These calculated values have been blurred a little, so none is exact.

The ΔEc (Si₀.₇₅Ge₀.₂₅ relative to Si₀.₉₆₈₇₅Sn₀.₀₃₁₂₅) that approximate HSE06 + SOC assigns to Si0.96875Sn0.03125/Si0.75Ge0.25 on Si0.75Ge0.25(110) is about 0.1 eV.
System: a bilayer with GeH on top of SiH (remark: this method failed a lab check: barrier for holes); functional: approximate r2SCAN+rVV10 with HSE06 band edges; ΔEv (SiH relative to GeH): -0.4 eV.
The short answer is that the approximate r2SCAN+rVV10 with HSE06 band edges barrier height ΦBn for Td-MoTe₂/phosphorene monolayer (remark: this method failed a lab check: a barrier's change between two contacts, against spectra) is about 0.8 eV.
The approximate r2SCAN with HSE06 band edges value of the barrier height ΦBn for ScNi2Ga on α-Ga2O3(0001) (remark: this method failed its lab check) is about 0.69 eV.
According to approximate r2SCAN with HSE06 band edges, the barrier height ΦBp for Y5Ge3 on AlAs(001) (remark: this method failed its lab check) equals about 2.1 eV.
For Al_Ge or Al_Si at the interface between Si and the Si₀.₇₅Ge₀.₂₅(001) substrate (areal density 0.83 × 10¹⁴ cm⁻²) (remark: the alloy is an ordered stand-in), the E_seg (relative to bulk Si₀.₇₅Ge₀.₂₅) expected from approximate r2SCAN is 0.1 eV.
For Ar interstitial migration in ZnTe (neutral), we find the approximate HSE06 E_mig for 3D diffusion to be 1.09 eV.
Note on GaAs on Ge(001) with N incorporated on Ge sites at the interface (areal density 1.55 × 10¹⁴ cm⁻²): interfacial segregation energy (Ge bulk reference) with approximate r2SCAN is -0.40 eV.
With exchange and correlation described by approximate HSE06, the metastable trap level Et − Ev (-/2-) for Ta at the Hf position (TaHf) in ferroelectric orthorhombic HfO₂ is 5.88 eV.
This section concerns a solid solution of yttrium in gold at a temperature of 900 K, whose Gibbs free energy of grain boundary segregation in approximate r2SCAN is -0.20 eV.
Entry for Li migration by the interstitial mechanism in MgO (Fm-3m, rock-salt, charge +1): approximate HSE06 E_mig for 3D diffusion = about 1.7 eV.
Approximate HSE06 puts the E_seg (relative to bulk Si₀.₅Ge₀.₅) for Be in place of Ge or Si at the interface of Si0.5Ge0.5 on Si(110) (1.19×10¹⁴ per cm²) (remark: the alloy is an ordered stand-in) at about 0.1 eV.
The approximate r2SCAN functional places the interfacial segregation energy (Si bulk reference) for Sb_Ge or Sb_Si at the Si₀.₅Ge₀.₅/Si(001) interface (areal density 0.84 × 10¹⁴ cm⁻²) (remark: the alloy is an ordered stand-in) at 0.04 eV.
Based on approximate HSE06, the binding energy (Fermi level at the conduction band minimum, energy released on pairing) for O on N's site next to S on N's site in wurtzite AlN (P63mc) is estimated at 1.30 eV.
